Machine-learning estimates for possibly hypothetical materials (not first-principles results)

When rhombohedral ZnPdF6(0001) with a tetragonal MgF2(100) overlayer is calculated with ML-r2SCAN+rVV10 (remark: this method failed a lab check), the work of separation per unit area is 0.69 J m-2. We ran ML-DFT-r2SCAN on H dissolved in Ag at 700 K and found that its grain-boundary segregation free energy ΔG_seg is 0.01 eV. We ran ML-r2SCAN+rVV10 on Sr2TeBr2 (P-3m1) and found that its m_e* is 0.55 m_0. When Ca2FeNbO6 (P21/c) is calculated with ML-DFT-HSE06, the optical permittivity ε_opt is 4.76. We ran ML-r2SCAN+rVV10 with HSE06 band edges on Pm-3m TlBr(100) on P-3m1 CaMg2As2(10-11) and found that its valence band offset ΔE_v (positive if lower in CaMg2As2) is -1.50 eV. When largely disordered CdSc in contact with ZrO2, interfacial oxygen 4.5 nm⁻² is calculated with ML-DFT-r2SCAN (remark: a learned potential made the glass; this method failed a lab check), the effective work function (EWF) is 3.46 eV. When a-Ta20.6Sn5.2Ga4.9O69.3 is calculated with ML-r2SCAN+rVV10 (remark: a learned potential made the glass), the density is 7.11 g/cm^3. When amorphous Nb56Hf44 oxide is calculated with ML-r2SCAN+rVV10 (remark: a learned potential made the glass), the Young's modulus (Y) is 96 GPa.